Surrogate-model predictions for materials that may not exist (not simulated directly)

compound	symmetry	case	theory	result
Sr$_{7}$CaI$_{8}$Br$_{8}$	R32, #155	at 300 K	ML-r2SCAN+rVV10	isotopically pure lattice thermal conductivity 0.50 W/m·K
TaMnIrGa	F$\bar{4}$3m, #216	temperature: 300	ML-r²SCAN	κ$_{L}$ (avg., isotopically pure, 300 K, r2SCAN-BTE) 16.0 W/m·K
Cu$_{3}$VSeS$_{3}$	R3m, #160	at 300 K	ML-r²SCAN	isotopically pure lattice thermal conductivity 9.0 W/m·K
MgBeSbF	P4/nmm, #129	temperature: 300	ML-r²SCAN	κ$_{L}$ (avg., isotopically pure, 300 K, r2SCAN-BTE) 3.6 W/m·K
Re$_{4}$PSe$_{8}$Br$_{2}$	P$\bar{1}$, #2	temperature: 300	ML-r2SCAN+rVV10	κ$_{L}$ (avg., isotopically pure, 300 K, r2SCAN-BTE) 3.4 W/m·K
Y$_{21}$CoO$_{41}$	R$\bar{3}$c, #167	temperature: 300	ML-r²SCAN	κ$_{L}$ (avg., isotopically pure, 300 K, r2SCAN-BTE) 4.6 W/m·K
Dy2CdS4	Fd-3m	at 300 K	ML-r2SCAN+rVV10	isotopically pure lattice thermal conductivity 5.5 W/m·K
RbZnF$_{3}$	Pm$\bar{3}$m, #221	at 300 K	ML-r2SCAN+U	isotopically pure lattice thermal conductivity 3.6 W/m·K
Cs$_{5}$RbBi$_{2}$	Cc, #9	at 300 K	ML-r²SCAN	isotopically pure lattice thermal conductivity 0.257 W/m·K
Cu$_{2}$BeSnTeS$_{3}$	Cm, #8	temperature: 300	ML-r²SCAN	κ$_{L}$ (avg., isotopically pure, 300 K, r2SCAN-BTE) 6.3 W/m·K
Cs$_{2}$K$_{2}$Ta$_{2}$Ag$_{4}$S$_{9}$	P$\bar{1}$, #2	at 300 K	ML-r²SCAN	isotopically pure lattice thermal conductivity 0.308 W/m·K
Ca2HfCo2Bi2O10	P-1	at 300 K	ML-r2SCAN+U	isotopically pure lattice thermal conductivity 2.39 W/m·K
K$_{3}$La$_{2}$AcSe$_{6}$	P321, #150	at 300 K	ML-r2SCAN+rVV10	isotopically pure lattice thermal conductivity 1.82 W/m·K
Cd$_{2}$TiO$_{4}$	C2/m, #12	-	ML-r²SCAN	κ$_{L}$ (avg., isotopically pure, 300 K, r2SCAN-BTE) 3.2 W/m·K
Na$_{15}$Lu$_{2}$Si$_{2}$P$_{9}$O$_{37}$	P$\bar{4}$3m, #215	temperature: 300	ML-r²SCAN	κ$_{L}$ (avg., isotopically pure, 300 K, r2SCAN-BTE) 1.01 W/m·K
GeB4CP4	R3m	temperature: 300	ML-r²SCAN	κ$_{L}$ (avg., isotopically pure, 300 K, r2SCAN-BTE) 228 W/m·K
Be$_{7}$SnTe$_{8}$	Fm$\bar{3}$m, #225	at 300 K	ML-r2SCAN+rVV10	isotopically pure lattice thermal conductivity 7.2 W/m·K
Cu$_{2}$ZnSiS$_{4}$	I$\bar{4}$, #82	-	ML-r2SCAN+rVV10	κ$_{L}$ (avg., isotopically pure, 300 K, r2SCAN-BTE) 7.1 W/m·K
Cu$_{3}$Cd(OH)$_{6}$Cl$_{2}$	R$\bar{3}$m, #166	at 300 K	ML-r²SCAN	isotopically pure lattice thermal conductivity 4.5 W/m·K
Mg3CdSe4	I-42m	at 300 K	ML-r2SCAN+rVV10	isotopically pure lattice thermal conductivity 8.3 W/m·K
Sr₂CrRuO₆	R-3, No. 148	calculated at 300 K	ML-r²SCAN	isotopically pure lattice thermal conductivity 3.8 W/m·K
Ca$_{12}$Ge$_{2}$PbS$_{15}$	Pmmm, #47	temperature: 300	ML-r²SCAN	κ$_{L}$ (avg., isotopically pure, 300 K, r2SCAN-BTE) 2.83 W/m·K
Sb2SeS2	Pnma	-	ML-r²SCAN	κ$_{L}$ (avg., isotopically pure, 300 K, r2SCAN-BTE) 1.15 W/m·K
HgCd3Se8	R-3	temperature: 300	ML-r2SCAN+rVV10	κ$_{L}$ (avg., isotopically pure, 300 K, r2SCAN-BTE) 0.80 W/m·K